Estimates, from a fitted model

For each compound: ML-estimated highest phonon frequency [cm⁻¹]; ML-estimated volume per atom [Å³]
Ba2LiClO6 | 849 13.30
La3OsO8 (lanthanum osmium oxide) | 780 14.16
Zn(CAl)2 (Pn-3m) | 738 11.33
monoclinic Mg2As1.72Cl0.28O7 (C2/m) | 1036 12.45
Cr3Zr2N5 (chromium zirconium nitride) | 603 10.08
GdAs6 (gadolinium arsenide) | 282 22.9
VOs0.02Fe1.03Sb | 288 16.22
K6MnCl8 (potassium manganese chloride) | 209 29.3
CuPb2 | 139 23.1
CuI2 (copper iodide) | 184 32.1
BaF4Ge | 508 16.81
RuClF | 489 16.64
EuAg0.6Na0.4Sb (europium silver sodium antimonide) | 163 29.1
InAs0.81Bi0.19 | 216 29.4
SrMg(PS4)(SH) | 1339 20.9
OBrN0.9Cl0.1 | 1556 21.2
MnHg0.064H0.256O2.16 | 1251 10.38
Ga2Os2S | 403 15.65
NaBrF6 | 598 14.64
SrMgPd3O8 (strontium magnesium palladium oxide) | 652 12.47
K2RhN2 | 978 20.8
Cu0.9Zn0.1Ga2Te4 (Fd-3m) | 218 28.7
MnC8 (manganese carbide) | 1497 9.24
Ba2HoNbO6 | 800 14.98
Fe2SeBr2 | 301 23.7
Mn-Ga-Sn-Al compound Mn6Ga4.5Sn0.5Al | 320 14.52
LiCuO2 | 639 9.55
Mg6B6Sb7P3 | 656 20.1
CsRhC2 | 1820 24.9
MgGeSe2 | 269 22.5
Sn2SeI3Cl15 | 392 31.3
NiC2B2 | 1341 7.81